Estimates, from a fitted model

compound | ML-estimated Debye temperature [kelvin]
Zr5N2Cl3 | 310
Ba0.42Pt4Sb6.17Ge5.83 | 260
BaAs9Rh2 | 300
SrPdAl3 | 350
La3Ni12.02B2.98 | 390
Co1.02Pd3.98Zn8 | 320
Fe2.92Sn0.75Ge0.27Te2 | 200
Rb4Sn9 | 150